| Crystal | Space group | Method | Remark | Result |
|---|---|---|---|---|
| Si0.53125Ge0.46875/Si0.03125Ge0.96875 on Si0.25Ge0.75(001) | - | ML-HSE06 + spin-orbit coupling | this method failed a lab check | hole barrier from the first layer into the second -0.40 eV |
| Ta$_{6}$Ti$_{4}$Fe$_{5}$Pt$_{5}$ | Amm2, no. 38 | ML-DFT (r2SCAN) | - | plasma frequency 2.29 eV |